ML-r2SCAN+rVV10 with HSE06 band edges gives the 1L ZrS2/Rh(100) interface (remark: this method failed a lab check) an electron barrier of 0.7 eV.

ML-r2SCAN+rVV10 with HSE06 band edges gives the 1L BiOI/RuAl(110) interface (remark: this method failed a lab check) an electron barrier of -0.5 eV.